# Learned estimates of DFT results for possibly hypothetical materials (not calculations)

Formula & Symmetry & System & Theory & Cutoff frequency for 50% of the phonon heat transport [1/cm] \\
\hline
tetragonal Al4Zn7Hg3Te16 & I-42m, No. 121 & at 300 K & ML-r²SCAN+rVV10 & 21.1 \\